Estimated by a model fitted to DFT

Calculations on Hf on Al's site next to S on O's site in rhombohedral LaAlO3 (space group R-3c) with ML-predicted hybrid DFT (HSE06) yield a binding energy (positive if they attract) (Hf_Al(+1) + S_O(0) → Hf_Al–S_O(+1)) of -0.01 eV.
Calculations on the (Cr_i–Ni_i) defect complex in monoclinic HfO2 (space group P21/c, no. 14) with ML-predicted hybrid DFT (HSE06) yield a binding energy (positive if they attract) (between neutral defects) of 0.58 eV.
Calculations on the (Ca_Si–C_i) defect complex in alpha-quartz SiO2 with surrogate hybrid DFT (HSE06) (remark: shallow levels aren't counted) yield a transition level below conduction band (-1/-2) of 1.73 eV.
Calculations on gallium diffusing interstitially in ZnSe (space group F-43m, no. 216) (zinc-blende, q = +1) with ML-DFT (r2SCAN) yield a migration barrier of 0.91 eV.